Pb3Zn gate electrode on amorphous SiO2; ML-DFT-r2SCAN (remark: a learned potential made the glass; this method failed a lab check); effective work function 3.9 eV
triclinic (CPS3Br)(OsF6) [P-1]; ML-r2SCAN+rVV10; hole mass 8 m_e